A machine-learned model estimated all of the following values to approximate the stated functional; they are not calculations or measurements. Some random noise has been added.

For the neutral-pair binding energy of Pt at an interstitial site and one Te atom in place of a host O atom side by side in ZnO, ML-predicted HSE06 yields 0.1 eV.
For reference, the ML-predicted HSE06 pair stabilization energy (energy saved by combining two neutral defects into a neutral complex) for Cu occupying one Si site immediately neighbouring Bi at a site normally held by O in orthorhombic Si2N2O is about 4.4 eV.
The defect binding energy (pair and separate parts all uncharged, positive means bound) that ML-predicted HSE06 assigns to the Sb_S substitutional defect with a single Ag atom replacing Zn as its nearest neighbour in zinc-blende ZnS is 0.9 eV.
If ML-predicted HSE06 is used for the nearest-neighbour configuration of the Al interstitial and a single P atom replacing S in ZnS, the resulting binding energy (drop in energy from two distant neutral defects to one neutral pair) is 4.50 eV.
Note on an empty O lattice site and Sb at a site normally held by Zn side by side in wurtzite ZnO: neutral-pair binding energy (positive when the pair is more stable than its separate neutral parts) with ML-predicted HSE06 is 1.5 eV.
In ML-predicted HSE06, the pair binding strength (energy by which the neutral pair lies below its separate neutral constituents) associated with a pair of adjacent defects in polar orthorhombic HfO2 comprising Si at a site normally held by O and the W_Hf substitutional defect is 0.4 eV.
Based on ML-predicted HSE06, the pair dissociation energy (energy needed to split the neutral pair into isolated neutral defects) for Sn on the Ga sublattice directly beside a single Si atom replacing O in β-Ga2O3 is estimated at 0.5 eV.
Checked the ML-predicted HSE06 neutral-state binding energy for one Re atom in place of a host W atom immediately neighbouring one Ni atom adsorbed on the sheet in monolayer WS2 and got about 1.8 eV.
For one Cl atom in place of a host Te atom paired with Cu at an interstitial site at nearest-neighbour distance in CdTe (F-43m), the complex binding energy (sum of the two neutral formation energies minus that of the neutral pair) at the ML-predicted HSE06 level of theory is 0.16 eV.
Applied to Sc substituting for Si and Mo at a site normally held by Hf in adjacent positions in the hafnon, HfSiO4 lattice, ML-predicted HSE06 gives the pair dissociation energy (energy needed to split the neutral pair into isolated neutral defects) as 1.79 eV.
Entry for Te substituting for As in the first coordination shell of a single Hf interstitial in AlAs (remark: all defects neutral): ML-predicted HSE06 defect-defect binding energy = -0.3 eV.
The neutral binding energy (referenced to the two isolated neutral defects, positive if pairing is favoured) for a pair of adjacent defects in bixbyite In2O3 comprising the Ni_In substitutional defect and a vacancy on the O sublattice, according to ML-predicted HSE06, is 1.1 eV.
For the Ti-on-Zn substitution as a nearest neighbour of the H_O substitutional defect in wurtzite ZnO, the ML-predicted HSE06 complex binding energy (sum of the two neutral formation energies minus that of the neutral pair) is -0.23 eV.
We report the ML-predicted HSE06 pairing energy (isolated neutral defects minus neutral pair, positive if bound) for zinc-blende GaAs containing N at a site normally held by As and interstitial Ag as nearest neighbours as 0.6 eV.
For an extra B atom between lattice sites and S at a site normally held by O in adjacent positions in the θ-Al2O3 lattice (remark: all defects neutral), the pair binding energy at the ML-predicted HSE06 level of theory is -0.4 eV.
Using ML-predicted HSE06, we find that the complex binding energy (sum of the two neutral formation energies minus that of the neutral pair) for zinc-blende ZnSe containing a single Cl atom replacing Se and F occupying one Se site as nearest neighbours is 0.5 eV.
